- orthorhombic Pt2CdBeSc2 (space group Cmcm, No. 63): ML-r²SCAN SOC-corrected cohesive energy 4.7 eV atom⁻¹
- ZrFe5P3 (space group Pnma): ML-r²SCAN ε″(633 nm) 22
- tetragonal SrCa2SbN (space group P4/mmm, No. 123): ML-r²SCAN+rVV10 C33 128 GPa
- tetragonal Zr3Sr4O10 (space group I4/mmm, No. 139): ML-r²SCAN shifted to the HSE06 gap direct optical absorption onset E_onset at 1 μm⁻¹ 5.4 eV
- monoclinic Sn2HfF8 (space group C2/m, No. 12): ML-r²SCAN+rVV10 band gap pressure coefficient -107 meV/GPa
- RbTiPo2 (space group C2/c): ML-r²SCAN estimated smallest valence-to-conduction band separation at the same k-point 1.0 eV
- KPt4As4 (space group I422): ML-r²SCAN Young's modulus 64 GPa
- monoclinic PdLa2Ca (space group Cm, No. 8): ML-r²SCAN −ε′/ε″ (633 nm) 0.5
- PbCr2Cl4 (space group Pbam): ML-r²SCAN + SOC valence-band spin-splitting constant 0.000 eV Å
- IrO2/β-Ga2O3(001): ML-r²SCAN with HSE06 band edges (remark: this method failed a lab check) p-type Schottky barrier height 2.2 eV
- tetragonal PtIrMg2 (space group P4/mmm, No. 123): ML-r²SCAN C11 228 GPa
- tetragonal Bi4Au3Ca2 (space group I4_1/amd, No. 141): ML-r²SCAN estimated band gap with SOC 0.0 eV
- orthorhombic Au2IrCo5Te (space group Cmc2_1, No. 36): ML-r²SCAN maximum plasma frequency 4.1 eV
- Zr2CoB6 (space group Pbam): ML-r²SCAN ν 0.18
- orthorhombic Sn4Ir4Y3 (space group Immm, No. 71): ML-r²SCAN (remark: probably metallic, and in good metals electrons carry most of the heat) minimum lattice thermal conductivity 0.57 W/mK
- Mg3ScZn6Si6N15 (space group P-3m1): ML-r²SCAN shear wave velocity 4.8 km s⁻¹
- orthorhombic PaNiNaSe3 (space group Cmcm, No. 63): ML-r²SCAN + SOC spin-orbit-induced spin splitting in the valence band 0.0 meV
- orthorhombic ZnZr4Mg3Ge2 (space group Pmm2, No. 25): ML-r²SCAN imaginary part of the interband dielectric function at 2 eV 20
- rhombohedral Sb2Te2Se(0001)/tetragonal Rb2CaH4(001) heterojunction: ML-r²SCAN+rVV10 with HSE06 band edges Ec(Sb2Te2Se) - Ec(Rb2CaH4) -3.7 eV
- orthorhombic CdCeBa2Se5 (space group Cmc2_1, No. 36): ML-HSE estimated minimum vertical band gap in the presence of SOC 1.5 eV
- BaCaCuO3 (space group P21/m): ML-r²SCAN average longitudinal optical (LO) phonon energy 49 meV
- tetragonal Yb2Ba3O5S (space group P4/mmm, No. 123): ML-HSE estimated smallest valence-to-conduction band separation at the same k-point 3.7 eV
- tetragonal SnBeAg2S4 (space group I-4, No. 82): ML-r²SCAN+rVV10 shifted to the HSE06 gap index of refraction at 589 nm for light polarized perpendicular to the c-axis 2.8
- orthorhombic TaRuNiO6 (space group Pmn2_1, No. 31): ML-r²SCAN+U splitting between the lowest CB and the next like-spin CB 0.0 eV
- Li2BaZrF8 (space group I-4): ML-r²SCAN shifted to the HSE06 gap n(0) 1.49
- monoclinic NbMo3O6 (space group P2/c, No. 13): ML-r²SCAN+U estimated smallest valence-to-conduction band separation at the same k-point 0.9 eV
- tetragonal GaPd2Ca5 (space group I4/mcm, No. 140): ML-r²SCAN resistivity–mean free path product along the worst axis 48 ×10⁻¹⁶ Ω m²
- orthorhombic Co6CuRb2 (space group Pnnm, No. 58): ML-r²SCAN ρ_calc 5.1 g/cm^3
- GaAuSn2 (space group P4/nmm): ML-r²SCAN+rVV10 DFT+SOC formation energy 0.0 eV atom⁻¹
- monoclinic HfZn2S4 (space group P2/c, No. 13): ML-r²SCAN spacing of the two lowest CBs 0.4 eV
- In0.3125Al0.6875As0.6875Sb0.3125/InP on InAs(001): ML-HSE06 + SOC estimated Eg(InP) 1.0 eV
- cubic Cd3Pd2 (space group P4_132, No. 213): ML-r²SCAN+rVV10 universal anisotropic index 0.4